Properties predicted by machine learning for possibly hypothetical materials (not calculations):

When a-As10Sb10Te66S14 (at.%) is calculated with ML-HSE06 hybrid DFT (remark: a learned potential made the glass), the predicted energy gap excluding band tails is 1.25 eV.
We ran ML-r2SCAN meta-GGA on a-(Al2O3)0.379(SiO2)0.621 (remark: a learned potential made the glass) and found that its predicted band gap including tail states is 4.50 eV.
When a-Si0.52La0.39Sr0.09O1.36N0.24 is calculated with ML-r2SCAN meta-GGA (remark: a learned potential made the glass), the predicted band gap including tail states is 3.61 eV.
We ran ML-HSE06 hybrid DFT on amorphous Sb70Ti30 oxide (remark: a learned potential made the glass) and found that its predicted band gap including tail states is 3.70 eV.
When a-Si18Sb41O41 (at.%) is calculated with ML-r²SCAN+D3 (remark: a learned potential made the glass), the predicted energy gap excluding band tails is 1.83 eV.
We ran ML-r2SCAN meta-GGA on a-Si0.81Mg0.19O1.25N0.37 (remark: a learned potential made the glass) and found that its predicted band gap including tail states is 3.68 eV.
When amorphous B74Ta26 oxide is calculated with ML-HSE06 hybrid DFT (remark: a learned potential made the glass), the predicted band gap including tail states is 4.94 eV.
We ran ML-r2SCAN meta-GGA on a-(La2O3)0.379(SiO2)0.486(Al2O3)0.05(TiO2)0.086 (remark: a learned potential made the glass) and found that its predicted band gap including tail states is 3.98 eV.
We ran ML-r2SCAN meta-GGA on a-Ta0.7Al0.3O1.24N0.64 (remark: a learned potential made the glass) and found that its predicted band gap including tail states is 2.56 eV.
We ran ML-r2SCAN meta-GGA on amorphous Al56Sb33La11 oxide (remark: a learned potential made the glass) and found that its predicted band gap including tail states is 3.25 eV.
We ran ML-r2SCAN meta-GGA on a-(Al2O3)0.588(SiO2)0.319(La2O3)0.092 (remark: a learned potential made the glass) and found that its predicted band gap including tail states is 4.22 eV.
We ran ML-r²SCAN+D3 on a-Ga9Ge12Te60S19 (at.%) (remark: a learned potential made the glass) and found that its predicted energy gap excluding band tails is 1.06 eV.
When a-Si61Te23S16 (at.%) is calculated with ML-HSE06 hybrid DFT (remark: a learned potential made the glass), the predicted energy gap excluding band tails is 1.91 eV.
We ran ML-HSE06 hybrid DFT on a-(MgO)0.552(SiO2)0.343(Y2O3)0.105 (remark: a learned potential made the glass) and found that its predicted band gap including tail states is 5.30 eV.
When a-Si0.84Ta0.16O1.67N0.27 is calculated with ML-HSE06 hybrid DFT (remark: a learned potential made the glass), the predicted band gap including tail states is 3.82 eV.
We ran ML-HSE06 hybrid DFT on a-Ge22Se61S17 (at.%) (remark: a learned potential made the glass) and found that its predicted energy gap excluding band tails is 2.53 eV.
We ran ML-HSE06 hybrid DFT on a-Sc0.46Si0.42Ta0.12O1.26N0.38 (remark: a learned potential made the glass) and found that its predicted band gap including tail states is 4.14 eV.
We ran ML-HSE06 hybrid DFT on amorphous Al57Ti21S19Sr3 oxide (remark: a learned potential made the glass) and found that its predicted band gap including tail states is 4.42 eV.
When a-La0.51Si0.41Al0.08O1.08N0.42 is calculated with ML-HSE06 hybrid DFT (remark: a learned potential made the glass), the predicted band gap including tail states is 4.14 eV.
When amorphous Y45Al40Ta15 oxide is calculated with ML-r2SCAN meta-GGA (remark: a learned potential made the glass), the predicted band gap including tail states is 4.14 eV.
When a-As45Se55 (at.%) is calculated with ML-HSE06 hybrid DFT (remark: a learned potential made the glass), the predicted energy gap excluding band tails is 2.15 eV.
We ran ML-r²SCAN+D3 on a-Si15As14Sb8Te42Se21 (at.%) (remark: a learned potential made the glass) and found that its predicted energy gap excluding band tails is 1.33 eV.
When a-As19Te23Se58 (at.%) is calculated with ML-HSE06 hybrid DFT (remark: a learned potential made the glass), the predicted energy gap excluding band tails is 1.73 eV.
When amorphous Ga69La31 oxynitride with 10% N is calculated with ML-r2SCAN meta-GGA (remark: a learned potential made the glass), the predicted band gap including tail states is 3.08 eV.
We ran ML-r2SCAN meta-GGA on a-(Al2O3)0.317(Y2O3)0.309(SiO2)0.374 (remark: a learned potential made the glass) and found that its predicted band gap including tail states is 4.45 eV.
We ran ML-r²SCAN+D3 on a-Se60As40 (remark: a learned potential made the glass) and found that its predicted energy gap excluding band tails is 1.69 eV.
When amorphous Si45Sr44Ta11 oxide is calculated with ML-r2SCAN meta-GGA (remark: a learned potential made the glass), the predicted band gap including tail states is 4.21 eV.
When amorphous Sb7Si4Te64Se25 is calculated with ML-r²SCAN+D3 (remark: a learned potential made the glass), the predicted energy gap excluding band tails is 0.98 eV.
We ran ML-r2SCAN meta-GGA on amorphous Mg61S34Al5 oxide (remark: a learned potential made the glass) and found that its predicted band gap including tail states is 4.18 eV.
When amorphous Ga28Ge5Se67 is calculated with ML-HSE06 hybrid DFT (remark: a learned potential made the glass), the predicted energy gap excluding band tails is 2.15 eV.
We ran ML-HSE06 hybrid DFT on a-Si0.68Al0.23Ta0.09O1.07N0.57 (remark: a learned potential made the glass) and found that its predicted band gap including tail states is 3.84 eV.
When amorphous Si77Sr18Ta5 oxide is calculated with ML-r2SCAN meta-GGA (remark: a learned potential made the glass), the predicted band gap including tail states is 4.21 eV.